At the ML-DFT (r2SCAN) level, Nb16MoPt7 in #148 shows a bulk elastic modulus of 227 GPa.